Output of a DFT surrogate for known or invented materials (not simulated directly)

With an ML model of the study of a defect (r2SCAN, against HSE06's band edges), we obtain for the U_i defect in Ca2GaPN4 in I-4 (remark: further charges may be stable) a defect formation energy for a midgap Fermi level, minimized over the allowed atomic chemical potentials of 6.74 eV. With ML-r2SCAN with HSE06 band edges, we obtain for the Zr_Cs defect in Cs2SnO3 in Cmcm (growth conditions most conducive to defect formation) (remark: further charges may be stable) a defect formation energy E^f for a mid-gap Fermi level of 1.41 eV. With ML-r2SCAN with HSE06 band edges, we obtain for the Tl_i defect in In7TlO12 in C2/c (growth conditions most conducive to defect formation) (remark: further charges may be stable) a defect formation energy E^f for a mid-gap Fermi level of 1.24 eV. Calculations on the Ga_i defect in AlNbO3 in Cm with an ML model of the study of a defect (r2SCAN, against HSE06's band edges) (remark: further charges may be stable) yield a defect formation energy for a midgap Fermi level, minimized over the allowed atomic chemical potentials of 4.88 eV. Calculations on the V_Te defect in BaInAlTe4 in P4/nbm (growth conditions most conducive to defect formation) with ML-r2SCAN+rVV10 with HSE06 band edges (remark: further charges may be stable) yield a defect formation energy E^f for a mid-gap Fermi level of 1.69 eV. With an ML model of the study of a defect (r2SCAN, against HSE06's band edges), we obtain for interstitial Sn in YNbO4 in C2/c (remark: further charges may be stable) a defect formation energy for a midgap Fermi level, minimized over the allowed atomic chemical potentials of 2.81 eV. With an ML model of the study of a defect (r2SCAN+rVV10, against HSE06's band edges, with one trapped carrier's self-interaction removed), we obtain for the K_Ba defect in Ba3BeTe2Se2 in P-4m2 (remark: further charges may be stable) a defect formation energy for a midgap Fermi level, minimized over the allowed atomic chemical potentials of -0.08 eV. With ML-r2SCAN with HSE06 band edges, we obtain for the Si_Se defect in AgZn2GaSe4 in I-42m (growth conditions most conducive to defect formation) (remark: further charges may be stable) a defect formation energy E^f for a mid-gap Fermi level of 3.14 eV. Calculations on the V_S defect in Y3MnS6 in Cmc21 (growth conditions most conducive to defect formation) with ML-r2SCAN with HSE06 band edges (remark: further charges may be stable) yield a defect formation energy E^f for a mid-gap Fermi level of 0.79 eV. Calculations on the Bi_Si defect in AgCuHgSiSe4 in I-4 with an ML model of the study of a defect (r2SCAN, against HSE06's band edges) (remark: further charges may be stable) yield a defect formation energy for a midgap Fermi level, minimized over the allowed atomic chemical potentials of 1.12 eV. Calculations on the Zr_Sc defect in Y3ScO6 in Cmc21 (growth conditions most conducive to defect formation) with ML-r2SCAN with HSE06 band edges (remark: further charges may be stable) yield a defect formation energy E^f for a mid-gap Fermi level of -1.14 eV. Calculations on the F_O defect in ordered Hf0.5Ti0.5O2 in P-1 (growth conditions most conducive to defect formation) with ML-r2SCAN with HSE06 band edges (remark: further charges may be stable) yield a defect formation energy E^f for a mid-gap Fermi level of -1.10 eV. Calculations on Zn on Cu's site in Cu2Ga2Se3S in C2 (in the growth that favours it most) with ML-r2SCAN with HSE06 band edges (remark: further charges may be stable) yield a defect formation energy E^f for a mid-gap Fermi level of 0.47 eV. With ML-r2SCAN with HSE06 band edges, we obtain for the In_Zn defect in ZnSiP2 in I-42d (growth conditions most conducive to defect formation) (remark: further charges may be stable) a defect formation energy E^f for a mid-gap Fermi level of 0.17 eV. With ML-r2SCAN with HSE06 band edges, we obtain for Br on O's site in BaCa2(CO3)2F2 in Cmcm (in the growth that favours it most) (remark: further charges may be stable) a defect formation energy E^f for a mid-gap Fermi level of 3.28 eV. Calculations on the Ba_Sc defect in BaScAgSe3 in Cmcm (growth conditions most conducive to defect formation) with ML-r2SCAN+rVV10 with HSE06 band edges (remark: further charges may be stable) yield a defect formation energy E^f for a mid-gap Fermi level of 1.13 eV. With ML-r2SCAN+rVV10 with HSE06 band edges, we obtain for the S_i defect in Au2HfS3 in C2/m (growth conditions most conducive to defect formation) (remark: further charges may be stable) a defect formation energy E^f for a mid-gap Fermi level of 1.33 eV. Calculations on the Pr_Bi defect in SmBi2O4Br in P4/mmm with an ML model of the study of a defect (r2SCAN, against HSE06's band edges) (remark: further charges may be stable) yield a defect formation energy for a midgap Fermi level, minimized over the allowed atomic chemical potentials of 0.10 eV. With an ML model of the study of a defect (r2SCAN, against HSE06's band edges), we obtain for Mn on Ge's site in Sc2GeO5 in C2/c (remark: further charges may be stable) a defect formation energy for a midgap Fermi level, minimized over the allowed atomic chemical potentials of 0.92 eV. Calculations on the As_Ge defect in Ge in P63/mmc (growth conditions most conducive to defect formation) with ML-r2SCAN with HSE06 band edges (remark: further charges may be stable) yield a defect formation energy E^f for a mid-gap Fermi level of 0.58 eV. Calculations on Mg on Ca's site in Ca3In2N4 in C2/c (in the growth that favours it most) with ML-r2SCAN with HSE06 band edges (remark: further charges may be stable) yield a defect formation energy E^f for a mid-gap Fermi level of 0.79 eV. Calculations on the Y_Cs defect in CsAgC2 in P42/mmc (growth conditions most conducive to defect formation) with ML-r2SCAN with HSE06 band edges (remark: further charges may be stable) yield a defect formation energy E^f for a mid-gap Fermi level of 3.14 eV. Calculations on the Zr_i defect in BaZrO3 in P212121 (growth conditions most conducive to defect formation) with ML-r2SCAN with HSE06 band edges (remark: further charges may be stable) yield a defect formation energy E^f for a mid-gap Fermi level of -0.53 eV. With ML-r2SCAN with HSE06 band edges, we obtain for the N_O defect in Lu2TeO6 in P2/c (growth conditions most conducive to defect formation) (remark: further charges may be stable) a defect formation energy E^f for a mid-gap Fermi level of 4.25 eV. Calculations on the S_N defect in AlN in Fm-3m (growth conditions most conducive to defect formation) with ML-r2SCAN with HSE06 band edges (remark: further charges may be stable) yield a defect formation energy E^f for a mid-gap Fermi level of 4.28 eV. Calculations on the P_S defect in ThSiS4 in I41/acd with an ML model of the study of a defect (r2SCAN, against HSE06's band edges, with one trapped carrier's self-interaction removed) (remark: further charges may be stable) yield a defect formation energy for a midgap Fermi level, minimized over the allowed atomic chemical potentials of 1.40 eV. Calculations on the Sr_Y defect in Ba3Y2O6 in I4/mmm with an ML model of the study of a defect (r2SCAN, against HSE06's band edges) (remark: further charges may be stable) yield a defect formation energy for a midgap Fermi level, minimized over the allowed atomic chemical potentials of 0.06 eV. Calculations on the V_Ag defect in Si2Ag3SbTe4S10 in Cmce (growth conditions most conducive to defect formation) with ML-r2SCAN+rVV10 with HSE06 band edges (remark: further charges may be stable) yield a defect formation energy E^f for a mid-gap Fermi level of 0.18 eV. With ML-r2SCAN with HSE06 band edges, we obtain for the V_F defect in ordered Mg0.7Zn0.3F2 in Pmn21 (growth conditions most conducive to defect formation) (remark: further charges may be stable) a defect formation energy E^f for a mid-gap Fermi level of 0.30 eV. Calculations on the H_i defect in Al2(CN2)3 in R-3c (growth conditions most conducive to defect formation) with ML-r2SCAN with HSE06 band edges (remark: further charges may be stable) yield a defect formation energy E^f for a mid-gap Fermi level of 1.39 eV. With ML-r2SCAN with HSE06 band edges, we obtain for the Gd_Pr defect in LiPrO2 in P21/c (growth conditions most conducive to defect formation) (remark: further charges may be stable) a defect formation energy E^f for a mid-gap Fermi level of -0.05 eV. Calculations on S vacancy in Bi2Se2S in R-3m (in the growth that favours it most) with ML-r2SCAN+rVV10 with HSE06 band edges (remark: further charges may be stable) yield a defect formation energy E^f for a mid-gap Fermi level of 0.60 eV.